Sr6GaSb2 in P-1, No. 2
functional: ML-r²SCAN
daylight through a 10 nm film: 46.0 %

ScZr2Cu in I4/mmm, No. 139
functional: ML-r²SCAN
daylight through a 10 nm film: 26.1 %

Sc5TiNi6 in Immm, No. 71
functional: ML-r²SCAN
daylight through a 10 nm film: 42.0 %

La7Co2Sn3 in Cmmm
functional: ML-r²SCAN
daylight through a 10 nm film: 24.3 %

Ag2AuSbSe4 in P2/m, No. 10
functional: ML-r²SCAN+rVV10
daylight through a 10 nm film: 28.1 %

TaMo2C2 in Pbcn, No. 60
functional: ML-r²SCAN
daylight through a 10 nm film: 19.8 %

Ca2Mg2ZnIn3Pd8 in Pmn2_1, No. 31
functional: ML-r²SCAN
daylight through a 10 nm film: 38.3 %

Ba12Y6Zn15Fe2Cu in Fmmm, No. 69
functional: ML-r²SCAN
daylight through a 10 nm film: 34.6 %